Machine-learning estimates, not calculations

Formula  Method  Remark  Work of separation [J/m²]
Sr(001)–rutile-type RuO2(110) interface  estimated r²SCAN+rVV10  this method has passed no lab check, and failed one on pairs that react  3.22
R32 Ni3Se2(10-11) on Ibam SiSe2(110)  estimated r²SCAN+rVV10  this method failed a lab check: work of separation  0.53